Machine-learning estimates for possibly hypothetical materials (not simulated directly)

Task: estimate the ML-r2SCAN with HSE06 band edges result for H_i in orthorhombic strontium indate (SrIn2O4) in Pnma (Δμ at the growth limit of lowest defect ΔHf) (remark: further charges may be stable).
Answer: E_f(q = +1, EF = E_VBM) -1.8 eV

Task: estimate the ML-r2SCAN with HSE06 band edges result for Hg_Te in cubic HgBe3Te4 in P-43m (Δμ at the growth limit of lowest defect ΔHf) (remark: further charges may be stable).
Answer: E_f(q = +1, EF = E_VBM) 1.8 eV

Q: What does ML-r2SCAN with HSE06 band edges give for Al_Zn in tetragonal BaZnAsF in P4/nmm (Δμ at the growth limit of lowest defect ΔHf) (remark: further charges may be stable)?
A: The E_f(q = +1, EF = E_VBM) is -0.7 eV.

Q: What does ML-r2SCAN+rVV10 with HSE06 band edges give for Te on Cd's site in HgCd2BeTe4 in P-4m2 (in the growth that favours it most) (remark: further charges may be stable)?
A: The E_f(q = +1, EF = E_VBM) is 1.0 eV.

Q: What does ML-r2SCAN with HSE06 band edges give for Cr_Mg in monoclinic barium magnesium disilicate (Ba2MgSi2O7) in C2/c (Δμ at the growth limit of lowest defect ΔHf) (remark: further charges may be stable)?
A: The E_f(q = +1, EF = E_VBM) is -2.8 eV.

Task: estimate the ML-r2SCAN+rVV10 with HSE06 band edges result for Ni on W's site in WMoS4 in Cmm2 (in the growth that favours it most) (remark: further charges may be stable).
Answer: E_f(q = +1, EF = E_VBM) 2.9 eV

Q: What does ML-r2SCAN with HSE06 band edges give for H_i in tetragonal CaMg3SiN4 in I41/a (Δμ at the growth limit of lowest defect ΔHf) (remark: further charges may be stable)?
A: The E_f(q = +1, EF = E_VBM) is -0.9 eV.

Q: What does ML-r2SCAN+rVV10 with HSE06 band edges give for Cu_i in trigonal Nb3SeBr7 in P3221 (Δμ at the growth limit of lowest defect ΔHf) (remark: further charges may be stable)?
A: The E_f(q = +1, EF = E_VBM) is 0.2 eV.